- N2SiZn in Pmc21, #26, temperature: 300: ML-r²SCAN mean κ_lat at 300 K with no phonon–isotope scattering (r2SCAN phonon BTE) 79 W/mK
- ordered CdTe0.5S0.5 in R3m, #160: ML-r²SCAN and r²SCAN+rVV10 optical dielectric constant 6.9
- Sc3Nb3Al9Cr2Fe in Fm-3: ML-r²SCAN electrical resistivity at 300 K 92 μΩ·cm
- CeKLiO3 in P21/m, #11: ML-HSE estimated VBM–CBM gap 4.2 eV
- Ca8CuAu2 in Pca21: ML-r²SCAN E_f -0.3 eV per atom
- (021) Fr2O3Sn surface in Cmcm, #63: ML-r²SCAN valence band maximum below the vacuum level 3.4 eV
- Au(111) on Sr-ended SrHfO3(101) (orthorhombic perovskite structure): ML-r²SCAN+rVV10 (remark: this method failed a lab check) work of separation W_sep 0.8 J/m2
- ThRu2Si2 in I4/mmm, (105) surface: ML-r²SCAN E_vac − EF 3.6 eV
- Mn2Th in P6/mmm, #191: ML-r²SCAN modulus of rigidity 42 GPa
- Cd(0001)–1L ZrNCl interface: ML-r²SCAN+rVV10 with HSE06 band edges (remark: this method failed a lab check) n-SBH 0.1 eV
- (40-3) CuRu2Sb8 surface in C2/m, #12: ML-r²SCAN E_vac − EF 4.6 eV
- Ca(111)/SnO2(110) (rutile type): ML-r²SCAN+rVV10 (remark: this method failed a lab check) work of separation W_sep 3.2 J/m2
- interface of CdxZn1−xO (x = 0.25) with AlxGa1−xN (x = 0.375) on Al0.25Ga0.75N(10−10): ML-HSE06+SOC (remark: this method failed a lab check) valence-band offset (Cd0.25Zn0.75O minus Al0.375Ga0.625N) 0.5 eV
- crystalline Mo3WC4 deposited on Al2O3, with 7 O/nm² at the interface: ML-r²SCAN (remark: a learned potential made the glass) unrelaxed Wad 1.8 J/m2
- O11Sb2Sn4 in P321, #150: ML-r²SCAN modulus of rigidity 28 GPa
- Ca4HgTe3 in I4/mmm, (100) surface: an ML model of the study of adsorption in HSE06 (starting from r²SCAN's structures) H adsorption energy (HSE06) 0.2 eV